Neural-network predictions for materials that may not exist.

With ML-DFT (r2SCAN), we obtain for Ge8O8Sn7Zr [I-4m2, no. 119] (remark: without LO-TO splitting) a maximum zone-center phonon frequency (no LO-TO splitting) of 621 cm⁻¹.

With ML-r2SCAN+U, we obtain for LaCu3Ti4O12 [Im-3] (remark: without LO-TO splitting) a maximum zone-center phonon frequency (no LO-TO splitting) of 717 cm⁻¹.

Calculations on CGeTaV [P-6m2, no. 187] with ML-DFT (r2SCAN) (remark: without LO-TO splitting) yield a maximum zone-center phonon frequency (no LO-TO splitting) of 637 cm⁻¹.

With ML-PBEsol+U, we obtain for F12Ge5 [P2_1/c, no. 14] (remark: without LO-TO splitting) a maximum zone-center phonon frequency (no LO-TO splitting) of 635 cm⁻¹.

With ML-r2SCAN+U, we obtain for Ba3HfMn2O9 [P-1, no. 2] (remark: without LO-TO splitting) a maximum zone-center phonon frequency (no LO-TO splitting) of 764 cm⁻¹.

With ML-DFT (r2SCAN), we obtain for CdO6Pt2Zn [Cmmm, no. 65] (remark: without LO-TO splitting) a maximum zone-center phonon frequency (no LO-TO splitting) of 706 cm⁻¹.

With ML-DFT (r2SCAN), we obtain for CuSn2TaTe5 [Cm, no. 8] (remark: without LO-TO splitting) a maximum zone-center phonon frequency (no LO-TO splitting) of 204 cm⁻¹.

With ML-PBE0, we obtain for BaSrBe4O6 [Immm] (remark: without LO-TO splitting) a maximum zone-center phonon frequency (no LO-TO splitting) of 988 cm⁻¹.

Calculations on alamosite (lead metasilicate) with ML-DFT (r2SCAN) (remark: without LO-TO splitting) yield a maximum zone-center phonon frequency (no LO-TO splitting) of 1062 cm⁻¹.

Calculations on Ga2ORuS2 [Pbcm, no. 57] with ML-DFT (r2SCAN) (remark: without LO-TO splitting) yield a maximum zone-center phonon frequency (no LO-TO splitting) of 613 cm⁻¹.

Calculations on AgSSeY [R-3m, no. 166] with ML-r2SCAN+rVV10 (remark: without LO-TO splitting) yield a maximum zone-center phonon frequency (no LO-TO splitting) of 284 cm⁻¹.

With ML-r2SCAN+rVV10, we obtain for C14H8CuF4N4O4 [P-1] (remark: without LO-TO splitting) a maximum zone-center phonon frequency (no LO-TO splitting) of 3329 cm⁻¹.